These calculated values have been blurred a little, so none is exact

Within approximate r2SCAN, Sn migration by the vacancy mechanism in SiC (F-43m) (3C, on Si's site, paired with a vacancy of Si, charge -1, unpaired electrons: 1) (remark: The final single points moved r2SCAN's barrier by -0.13 eV, so it depends on the k-points, or on which electronic state a run finds; At the lowest form or the saddle a carrier is only weakly bound, and spreads over much of the supercell) is found to have an activation energy for migration (in all three dimensions) of 3.99 eV.

Within approximate HSE06, a nearest-neighbor pair of Ti substituting for Al and a Li atom occupying an Al site in wurtzite AlN is found to have a binding energy when E_F lies at the conduction band's bottom of -0.22 eV.

The nearest-neighbour configuration of substitutional Sr on the Hf site and the Sn_Hf substitutional defect in m-HfO2 was studied in approximate HSE06 (remark: the host may rearrange around Sn_Hf–Sr_Hf(0); the host may rearrange around Sr_Hf(0)), where its binding energy, neutral complex from neutral partners equals 0.69 eV.